Predictions of a model fitted to DFT for possibly hypothetical materials (not first-principles results)

Calculations on tetragonal Hf2Si (211)/orthorhombic CaH2 (001) with ML-r2SCAN+rVV10 with HSE06 band edges (remark: this method failed a lab check) yield an n-type Schottky barrier of 1.0 eV.
With ML-r2SCAN+rVV10 with HSE06 band edges, we obtain for orthorhombic PdGe (011)/hexagonal SrCuAs (10-10) (remark: this method failed a lab check) an n-type Schottky barrier of 0.6 eV.
With ML-r2SCAN+rVV10 with HSE06 band edges, we obtain for tetragonal ZrSiSe (001)/hexagonal AlN (11-20) (remark: this method failed a lab check) an n-type Schottky barrier of 3.7 eV.
With ML-r2SCAN+rVV10 with HSE06 band edges, we obtain for α-Ta (110)/orthorhombic Ag3PS4 (110) (remark: this method failed a lab check) an n-type Schottky barrier of 1.3 eV.